Properties predicted by machine learning for real and hypothetical materials:

| Crystal | Theory | Remark | Conduction-band offset ΔEc (insulator relative to the semiconductor) [eV] |
|---|---|---|---|
| amorphous Al0.5La0.5O1.09N0.27 on 4H-SiC | ML-r2SCAN with hybrid band edges | a learned potential made the glass; this method failed a lab check | 0.52 |
| SnCa₂/GaP interface | ML-r2SCAN with hybrid band edges | a learned potential made the glass; this method failed a lab check | 0.63 |
| Ba₀.₆La₀.₄O₁.₂/monolayer MoS₂ interface | ML-r2SCAN with hybrid band edges | a learned potential made the glass; this method failed a lab check | 3.12 |
| Ta₀.₇Lu₀.₃O₂.₂/4H-SiC interface | ML-r2SCAN with hybrid band edges | a learned potential made the glass; this method failed a lab check | 0.36 |
| Y₀.₉Si₀.₁O₁.₅₅/SiGe interface | ML-r2SCAN with hybrid band edges | a learned potential made the glass; this method failed a lab check | 2.15 |
| Si₀.₆In₀.₄O₁.₈/GaN interface | ML-r2SCAN with hybrid band edges | a learned potential made the glass; this method failed a lab check | 0.71 |
| Zr₀.₈La₀.₂O₁.₉/monolayer MoS₂ interface | ML-r2SCAN with hybrid band edges | a learned potential made the glass; this method failed a lab check | 2.51 |
| Y₀.₆Zr₀.₄O₁.₇/SiGe₃ interface | ML-r2SCAN with hybrid band edges | a learned potential made the glass; this method failed a lab check | 2.19 |
| amorphous Si0.8Hf0.2O1.22N0.52 on GaN | ML-r2SCAN with hybrid band edges | a learned potential made the glass; this method failed a lab check | 2.89 |
| Sn₀.₉Al₀.₁O₁.₁₉N₀.₅₁/GaN interface | ML-r2SCAN with hybrid band edges | a learned potential made the glass; this method failed a lab check | -0.68 |
| AlYO₃/InP interface | ML-r2SCAN with hybrid band edges | a learned potential made the glass; this method failed a lab check | 2.70 |
| Mg₀.₆Hf₀.₄O₁.₄/4H-SiC interface | ML-r2SCAN with hybrid band edges | a learned potential made the glass; this method failed a lab check | 0.53 |